# A fitted model's guesses for known or invented materials

- Rh6SrSb4 (P-6m2): ML-r2SCAN resistivity times mean free path along best axis 19.3 ×10⁻¹⁶ Ω m²